Surrogate-model predictions

Q: What does ML-estimated r2SCAN+rVV10 give for P41212 Ti5Si4(101) on F-43m CdTe(110) (remark: this method failed a lab check: work of separation)?
A: The work of separation is 1.5 J/m².

Q: What does ML-estimated r2SCAN+rVV10 give for tetragonal Sr2Nb5O9(001) with a MoSi2-type TaNi2(001) overlayer?
A: The work of separation is 1.8 J/m².

Task: estimate the ML-estimated r2SCAN+rVV10 result for AgMg(110) deposited on HfN(110) (remark: this method has passed no lab check, and failed one on pairs that react).
Answer: work of separation 2.6 J/m²

Q: What does ML-estimated r2SCAN+rVV10 give for α-Pt2Si(100) with a fcc Cu(100) overlayer?
A: The work of separation is 3.1 J/m².

Q: What does ML-estimated r2SCAN+rVV10 give for chalcopyrite CuBS2(110) with a hexagonal LaBr3(11-20) overlayer?
A: The work of separation is 0.2 J/m².

Q: What does ML-estimated r2SCAN+rVV10 give for orthorhombic RuB2(100) with a hexagonal Mo2GaC(10-12) overlayer?
A: The work of separation is 3.1 J/m².

Task: estimate the ML-estimated r2SCAN+rVV10 result for monoclinic Ba2ZnO3(001) with a trigonal TiTe2(0001) overlayer (remark: this method failed a lab check: work of separation).
Answer: work of separation 0.4 J/m²

Task: estimate the ML-estimated r2SCAN+rVV10 result for rutile RuO2(100) with a tetragonal Mo3B2(100) overlayer.
Answer: work of separation 4.1 J/m²

Q: What does ML-estimated r2SCAN+rVV10 give for orthorhombic Sr3P4(010) with a tetragonal Bi2O2Te(112) overlayer?
A: The work of separation is 1 J/m².

Task: estimate the ML-estimated r2SCAN+rVV10 result for cubic Ir(110) with a hexagonal HfB2(0001) overlayer.
Answer: work of separation 6.8 J/m²

Q: What does ML-estimated r2SCAN+rVV10 give for fcc Co(100) with a tetragonal Ta2B(001) overlayer?
A: The work of separation is 6.1 J/m².

Task: estimate the ML-estimated r2SCAN+rVV10 result for orthorhombic YSi(001) with a tetragonal TiAl3(112) overlayer.
Answer: work of separation 2 J/m²

Task: estimate the ML-estimated r2SCAN+rVV10 result for rhombohedral Sr3P2O8(0001) with a hexagonal Nb5N6(0001) overlayer (remark: this method failed a lab check: work of separation).
Answer: work of separation 2.4 J/m²

Task: estimate the ML-estimated r2SCAN+rVV10 result for columbite CaNb2O6(100) with a cubic FeCo(110) overlayer (remark: this method failed a lab check: work of separation).
Answer: work of separation 0.5 J/m²

Task: estimate the ML-estimated r2SCAN+rVV10 result for L12 VIr3(100) with a fcc Co(111) overlayer.
Answer: work of separation 5.4 J/m²

Task: estimate the ML-estimated r2SCAN+rVV10 result for tetragonal TiGa3(112) with a cubic MgAg(110) overlayer.
Answer: work of separation 1.9 J/m²